Properties predicted by machine learning for known or invented materials (not calculations):

| Compound | Space group | Method | Resistivity times mean free path along worst axis [×10⁻¹⁶ Ω m²] |
|---|---|---|---|
| Mn2Be2GaCuPd18 | C2 | ML-r2SCAN | 15.1 |